Machine-learning estimates, not calculations

estimated r2SCAN+rVV10 predicts that cubic ThRh₃(100)/cubic YSe(100) has a separation work of 3.09 J m⁻².

estimated r2SCAN+rVV10 gives P63/mmc PtSn(10-10) on Pm-3m ZrRh3(100) a separation work of 3 J m⁻².

estimated r2SCAN+rVV10 gives cubic YH₂(111)/cubic Rb₂PbCl₆(111) (remark: this method failed a lab check: work of separation) a separation work of 2.46 J m⁻².

estimated r2SCAN+rVV10 gives tetragonal InGaAs₂(100) [zincblende (110)]/orthorhombic ScAlO₃(100) a separation work of 0.57 J m⁻².

estimated r2SCAN+rVV10 predicts that hexagonal Pd₂Ge(101̄0)/tetragonal Sn(100) has a separation work of 2.05 J m⁻².

estimated r2SCAN+rVV10 gives cubic YZn(110)/cubic Pt(111) a separation work of 4.62 J m⁻².

estimated r2SCAN+rVV10 gives Im-3m Cs(110) on I41/amd Sn(101) a separation work of 0.77 J m⁻².

estimated r2SCAN+rVV10 predicts that orthorhombic SrCaGe(001)/hexagonal MnTe(101̄2) has a separation work of 1.16 J m⁻².

estimated r2SCAN+rVV10 predicts that W(110) (Im3̄m)/cubic PbS(111) (remark: this method failed a lab check: work of separation) has a separation work of 0.81 J m⁻².

estimated r2SCAN+rVV10 predicts that Im-3m Nb(110) on C2/m NbTe2(20-1) has a separation work of 2.03 J m⁻².

estimated r2SCAN+rVV10 gives tetragonal ZrH₂(101)/tetragonal IrO₂(101) a separation work of 4.19 J m⁻².

estimated r2SCAN+rVV10 predicts that hexagonal SrPd₅(112̄1)/monoclinic Ta₂Te₃(201̄) has a separation work of 1.43 J m⁻².

estimated r2SCAN+rVV10 predicts that Pnma Sr3GeO(100) on P4/nmm LaOF(100) has a separation work of 1.32 J m⁻².

estimated r2SCAN+rVV10 predicts that P6/mmm TiB2(10-12) on Fm-3m BaO(100) (remark: this method failed a lab check: work of separation) has a separation work of 1.72 J m⁻².

estimated r2SCAN+rVV10 gives W(100) (Im3̄m)/cubic HoRh(110) a separation work of 3.96 J m⁻².

estimated r2SCAN+rVV10 gives Cu(111) on Mo-ended SrMoO3(001) (cubic perovskite structure) (remark: this method has passed no lab check, and failed one on pairs that react) an ideal work of separation (W_sep) of 1.66 J m⁻².

estimated r2SCAN+rVV10 predicts that tetragonal Ti₄O₅(101)/orthorhombic Ru₅Si₃(100) has a separation work of 4.56 J m⁻².

estimated r2SCAN+rVV10 predicts that Immm Sr2PdO3(001) on I4/mmm Bi2O2Se(103) has a separation work of 0.64 J m⁻².

estimated r2SCAN+rVV10 predicts that cubic Ba₃SnO(110)/monoclinic Sr₂Ru₃O₁₀(101̄) has a separation work of 2.14 J m⁻².

estimated r2SCAN+rVV10 gives the Ta-terminated ε-TaN-structured TaN(0001)–V(110) interface (remark: this method has passed no lab check, and failed one on pairs that react) an ideal work of separation (W_sep) of 5.52 J m⁻².

estimated r2SCAN+rVV10 gives tetragonal NbAs(001)/cubic SrF₂(110) (remark: this method failed a lab check: work of separation) a separation work of 0.83 J m⁻².

estimated r2SCAN+rVV10 predicts that Fm-3m TaN(100) on Pnnm PtO2(010) (remark: this method failed a lab check: work of separation) has a separation work of 4.29 J m⁻².

estimated r2SCAN+rVV10 gives orthorhombic Pd₃S(110)/cubic BaSe(100) (remark: this method failed a lab check: work of separation) a separation work of 1.33 J m⁻².

estimated r2SCAN+rVV10 predicts that cubic FeS₂(100)/orthorhombic Y₃TaO₇(010) has a separation work of 1.05 J m⁻².